Output of a DFT surrogate for known or invented materials (not simulated directly).

We ran ML-DFT (r2SCAN) on amorphous Ge19Te68Se13 (remark: a learned potential made the glass) and found that its ε(0) is 25. We ran ML-DFT (r2SCAN) on amorphous 76.8SiO2–8.1Al2O3–15.1CaO (mol%) (remark: a learned potential made the glass) and found that its ε(0) is 5.5. We ran ML-DFT (r2SCAN) on amorphous 55P2O5–24.8HfO2–20.2MgO (mol%) (remark: a learned potential made the glass) and found that its ε(0) is 6.0. We ran ML-DFT (r2SCAN) on amorphous 23.5B2O3–29.6SiO2–25.9TiO2–21MgO (mol%) (remark: a learned potential made the glass) and found that its ε(0) is 7.3. When amorphous Si89Zr11 oxynitride with 55% N is calculated with ML-DFT (r2SCAN) (remark: a learned potential made the glass), the ε(0) is 8. When amorphous 25B2O3–43.7SiO2–31.2TiO2 (mol%) is calculated with ML-DFT (r2SCAN) (remark: a learned potential made the glass), the ε(0) is 5.9. We ran ML-DFT (r2SCAN) on amorphous Al82N11H7 (density 2.334 g/cm³) (remark: a learned potential made the glass) and found that its ε(0) is 15. We ran ML-DFT (r2SCAN) on amorphous 85SiO2–15ZnO (mol%) (remark: a learned potential made the glass) and found that its ε(0) is 4.6.